Surrogate-model predictions

## β-Ga<sub>2</sub>O<sub>3</sub> in C2/m, Cr interstitial migration, +4 charge state
ML-estimated HSE results
migration barrier: 1.24 eV

## sinoite (N<sub>2</sub>OSi<sub>2</sub>), P–W complex (PSi–WSi)
ML-HSE results
remark: shallow levels aren't counted
(2+/+) level relative to the valence band maximum: 2.16 eV

## monoclinic O<sub>2</sub>Zr in P2<sub>1</sub>/c, Ru interstitial migration, neutral
estimated r²SCAN results
migration barrier: 2.53 eV

## rhombohedral AlLaO<sub>3</sub>, Mn–Sc complex (MnAl–ScLa)
surrogate HSE results
remark: shallow levels aren't counted
(+/0) level's depth below the conduction band minimum: 3.55 eV

## wurtzite GaN in P63mc, Cd on Ga's site next to Ga on N's site
ML-HSE results
pair binding energy (isolated defects minus complex) for (Cd<sub>Ga</sub>-Ga<sub>N</sub>) (q = +4) from Cd<sub>Ga</sub> (q = 0) + Ga<sub>N</sub> (q = +4): 3.3 eV

## polar orthorhombic HfO<sub>2</sub> in Pca2<sub>1</sub>, Ca–Ca complex (CaHf–CaHf)
ML-predicted HSE results
pair binding energy (isolated defects minus complex) for (Ca<sub>Hf</sub>-Ca<sub>Hf</sub>) (q = -4) from Ca<sub>Hf</sub> (q = -2) + Ca<sub>Hf</sub> (q = -2): -0.67 eV

## beta-N<sub>4</sub>Si<sub>3</sub>, C–Nb complex (CN–NbSi)
ML-predicted HSE results
remark: shallow levels aren't counted
(-/2-) level relative to the valence band maximum: 5.02 eV

## alpha-quartz O<sub>2</sub>Si in P3<sub>2</sub>21, Cu–N complex (Cu<sub>i</sub>–N<sub>i</sub>)
ML-estimated HSE results
pair binding energy (isolated defects minus complex) for Fermi energy at mid-gap: 2.05 eV

## 2H-Se<sub>2</sub>W in P6<sub>3</sub>/mmc, La–Mn complex (La<sub>W</sub>–Mn<sub>i</sub>)
estimated HSE results
pair binding energy (isolated defects minus complex) for Fermi energy at the conduction band edge: 1.2 eV

## h-BN, Ag–C complex (AgB–CB)
estimated HSE results
pair binding energy (isolated defects minus complex) for neutral defects: 3.85 eV

## rutile TiO2 in P42/mnm, N on O's site next to interstitial vanadium (V, which isn't a vacancy)
ML-predicted HSE results
remark: shallow levels aren't counted
(2+/+) level relative to the valence band maximum: 2.15 eV

## diamond cubic Si, Cu–Fe complex (Cu<sub>i</sub>–Fe<sub>i</sub>)
estimated HSE results
remark: shallow levels aren't counted
(+/0) level relative to the valence band maximum: 0.92 eV

## zinc-blende AsGa, B–Ni complex (BGa–NiGa)
ML-HSE results
pair binding energy (isolated defects minus complex) for (B<sub>Ga</sub>-Ni<sub>Ga</sub>) (q = -1) from B<sub>Ga</sub> (q = 0) + Ni<sub>Ga</sub> (q = -1): -0.02 eV

## HfZrO4 in Pc, C on Hf's site next to Zn on Hf's site, an ordered alloy
surrogate HSE results
pair binding energy (isolated defects minus complex) for (C<sub>Hf</sub>-Zn<sub>Hf</sub>) (q = -4) from C<sub>Hf</sub> (q = -2) + Zn<sub>Hf</sub> (q = -2): 0.14 eV

## α-Al2O3 in R-3c, Ni on Al's site next to interstitial Cu
ML-estimated HSE results
pair binding energy (isolated defects minus complex) for (Ni<sub>Al</sub>-Cu<sub>i</sub>) (q = +2) from Ni<sub>Al</sub> (q = 0) + Cu<sub>i</sub> (q = +2): 0.8 eV

## 2H-AlN, Sr–Zr complex (SrAl–ZrAl)
ML-predicted HSE results
pair binding energy (isolated defects minus complex) for (Sr<sub>Al</sub>-Zr<sub>Al</sub>) (q = +2) from Sr<sub>Al</sub> (q = +1) + Zr<sub>Al</sub> (q = +1): -0.08 eV

## rutile GeO<sub>2</sub> in P4<sub>2</sub>/mnm, P interstitial migration, -1 charge state
ML-r²SCAN results
migration barrier: 1.55 eV

## zinc-blende ZnS in F-43m, Ca on Zn's site next to interstitial vanadium (V, which isn't a vacancy)
surrogate HSE results
remark: shallow levels aren't counted
(+/0) level relative to the valence band maximum: 2.85 eV

## Ge in Fd-3m, Mn migration by the interstitial mechanism, diamond-cubic, charge 0
surrogate r²SCAN results
migration barrier: 0.32 eV

## 4H-CSi, F on the Si site next to vanadium on the Si site
ML-HSE results
pair binding energy (isolated defects minus complex) for (F<sub>Si</sub>-vanadium<sub>Si</sub>) (q = +2) from F<sub>Si</sub> (q = +1) + vanadium<sub>Si</sub> (q = +1): 0.5 eV

## cubic In<sub>2</sub>O<sub>3</sub>, Ga–vacancy complex (GaIn–VIn)
ML-estimated HSE results
remark: shallow levels aren't counted
(2+/+) level relative to the valence band maximum: 0.55 eV

## wurtzite OZn in P6<sub>3</sub>mc, Zn–Zn complex (Zn<sub>O</sub>–Zn<sub>i</sub>)
surrogate HSE results
pair binding energy (isolated defects minus complex) for neutral defects: 1.24 eV

## hexagonal La<sub>2</sub>O<sub>3</sub>, Cl–Ni complex (Cl<sub>O</sub>–Ni<sub>i</sub>)
ML-estimated HSE results
remark: shallow levels aren't counted
(3+/2+) level relative to the valence band maximum: 2.16 eV

## wurtzite BeO in P6<sub>3</sub>mc, diffusion of the Zr<sub>Be</sub>-Vac<sub>Be</sub> complex, neutral
ML-HSE results
migration barrier: 2.44 eV